## Rh3Se8 in contact with Ge (110)
ML-r2SCAN results
specific interfacial energy: 0.5 J/m²

## TaCr2 in contact with InGaAs2 (110)
ML-r2SCAN results
specific interfacial energy: 1.0 J/m²

## IrGe in contact with AlP (110)
ML-r2SCAN results
specific interfacial energy: 0.9 J/m²

## WIr3 in contact with ZnS (001)
ML-r2SCAN results
specific interfacial energy: 2.0 J/m²

## VSb2 in contact with CdTe (110)
ML-r2SCAN results
specific interfacial energy: 0.7 J/m²

## MoN in contact with 4H-SiC (000-1)
ML-r2SCAN results
specific interfacial energy: -2.8 J/m²

## TiRu in contact with AlGaSb2 (001)
ML-r2SCAN results
specific interfacial energy: 0.9 J/m²

## VPd3 in contact with 4H-SiC (000-1)
ML-r2SCAN results
specific interfacial energy: 0.9 J/m²

## Hf2Si in contact with 4H-SiC (0001)
ML-r2SCAN results
specific interfacial energy: 1.7 J/m²

## ZrTe3 in contact with Ga2AsP (001)
ML-r2SCAN results
specific interfacial energy: 0.5 J/m²

## OsB2 in contact with N-terminated diamond (001)
ML-r2SCAN results
specific interfacial energy: 3.7 J/m²

## ScGa in contact with CdSe (0001)
ML-r2SCAN results
specific interfacial energy: -1.3 J/m²

## IrSn2 in contact with SiGe (110)
ML-r2SCAN results
specific interfacial energy: 0.7 J/m²

## TiAl3 on Si(001)
ML-r2SCAN results
specific interfacial energy: 1.1 J/m²

## VSi2 on CdTe(001)
ML-r2SCAN results
specific interfacial energy: 1.7 J/m²

## Ir2Si in contact with GaAs (110)
ML-r2SCAN results
specific interfacial energy: 0.9 J/m²